Crystal  Theory  Remark  Electron barrier height [eV]
monolayer TiS3 on Ir(111)  ML-r²SCAN+rVV10 with HSE06 band edges  this method failed a lab check  0.16